# Output of a DFT surrogate for materials that may not exist

Calculations on a neutral Ag monovacancy in AgBaSeF (P4/nmm) (Ag-rich limit) with ML-r2SCAN meta-GGA yield a formation energy E_f of 0.79 eV.
With ML-r²SCAN, from the Fermi surface, we obtain for AuAlSi2 (P-62m) an average Drude plasma frequency of 4.16 eV.
With ML-vdW-DF-cx, we obtain for Os2Mo2N (R-3m) an enthalpy of formation of -0.20 eV/atom.
Calculations on substitutional Se on the As site in Ba3Si2As4 (C2/c) with ML-HSE06 hybrid DFT (remark: further charges may be stable) yield a donor level (+1/0) above Ev of 1.33 eV.
Calculations on a hexagonal Mg (0001)/rhombohedral AlF3 (11-20) stack, coincidence cell 3 with ML-r²SCAN+rVV10 (remark: this method failed a lab check) yield an ideal work of separation (W_sep) of 0.53 J/m2.
With ML-r2SCAN meta-GGA, we obtain for a dilute Nb solute in Mn (I41/amd) a solution enthalpy referenced to the pure solute element of -0.05 eV.
With ML-r2SCAN meta-GGA, we obtain for Rb2HPO3 (Pnma) an enthalpy of formation of -1.97 eV/atom.
With ML-r²SCAN+U, we obtain for the (0001) surface of Ni2Al2Ge2O9 (P-3c1) a valence band maximum below the vacuum level of 5.90 eV.
Calculations on bilayer Ti5As2Te4 with ML-r²SCAN+rVV10 (remark: this method failed a lab check) yield a work of adhesion (Wad) of 0.378 J/m2.
With ML-r2SCAN meta-GGA, we obtain for OsTi in contact with a-ZrO2, with 4.5 O/nm² at the interface (remark: a learned potential made the glass) an unrelaxed work of adhesion of 4.16 J/m2.
With ML-r2SCAN meta-GGA, we obtain for the GaCo2Y5 (332) surface (I4/mcm) a work function Φ of 3.19 eV.
Calculations on Zr2La15SbTe22 (P3m1) with ML-r²SCAN+rVV10 yield an estimated energy gap of 0.00 eV.
Calculations on the (001) surface of WHf (P4/nmm) with ML-r2SCAN meta-GGA yield an energy of adsorption of H2O (r²SCAN meta-GGA) of -0.83 eV.
Calculations on an Ag monovacancy in AgPO3NH3 (P6_3) with ML-DD-RSH-CAM (remark: further charges may be stable) yield an acceptor level (0/-1) above Ev of 1.95 eV.
Calculations on Fm-3m NaCl(100) on P-1 HfZrO4(001) [baddeleyite (001)] with ML-r²SCAN+rVV10 (remark: this method failed a lab check) yield an ideal work of separation (W_sep) of 0.81 J/m2.
With ML-r2SCAN meta-GGA, we obtain for La2B2In (P1) a plasma frequency of 2.27 eV.